Surrogate-model predictions

Task: estimate the ML-HSE06 result for the Se–F complex (Se_O–F_O) in hexagonal La2O3.
Answer: Eb (positive = bound) for F_O^• + Se_O^•••• ⇌ (F_O-Se_O)^••••• -0.33 eV